1. YSc11W12O48 (P2/m): ML-r²SCAN+U shear modulus 94 GPa
2. 1L ZrSe<sub>3</sub>/PtTe interface: ML-r²SCAN+rVV10 unrelaxed work of separation 0.35 J/m²
3. TiNb<sub>14</sub>Ir intermetallic (Pnna): ML-r2SCAN predicted band gap 0.00 eV
4. MnSi2 (P4/mmm): ML-r2SCAN (remark: without LO-TO splitting) top optical phonon 503 cm⁻¹